| compound | space group | theory | static relative permittivity |
|---|---|---|---|
| Y3GaN4 | Cm, monoclinic | ML-DFT (r2SCAN) | 18.0 |
| Na8PbO6 | R-3, rhombohedral | ML-r2SCANh | 8.4 |
| BaMnGe3Te2Se3 | P21/c, monoclinic | ML-r2SCAN and r2SCAN+rVV10 | 21.2 |
| Ni4TiGeO8 | Immm | ML-PBEsol+U | 15.1 |
| Sr3SiSe5 | Pnma, orthorhombic | ML-r2SCAN and r2SCAN+rVV10 | 12.5 |
| Hf4Co3Ge2P4C2O24 | P-1, triclinic | ML-r2SCAN+U and HSE06 | 8.7 |
| FrMg2AlPt3O10 | P-1 | ML-DFT (r2SCAN) | 8.2 |
| C34H31NO2 | P1, triclinic | ML-DFT (r2SCAN) | 3.69 |
| CrB2 | Pnma, orthorhombic | ML-DFT (r2SCAN) | 26.7 |
| K2Nb4O11 | P1, triclinic | ML-DFT (r2SCAN) | 53.6 |
| PdCd7P16 | P1, triclinic | ML-DFT (r2SCAN) | 14.9 |
| AcRh3O6 | C2/m, monoclinic | ML-DFT (r2SCAN) | 12.2 |
| MnCrO(BO3) | Pnma, orthorhombic | ML-r2SCAN+U and HSE06 | 9.4 |
| Al4HfO8 | C2/m, monoclinic | ML-DFT (r2SCAN) | 10.6 |
| YNaTe2 | P-421m, tetragonal | ML-r2SCAN and r2SCAN+rVV10 | 14.4 |
| CdVO3 | P-1, triclinic | ML-r2SCAN+U and HSE06 | 16.5 |